Calculated results with some random noise added

approximate HSE06 predicts that substitutional As on the Si site next to a vacancy on the O sublattice in α-quartz SiO2 (remark: the host may rearrange around As_Si–v_O(+1)) has a +1/0 thermodynamic level (from VBM) of 4.78 eV.
approximate HSE06 gives the N interstitial with the C-on-Si substitution as its nearest neighbour in Si-I a 0/-1 level, VBM-referenced of 0.83 eV.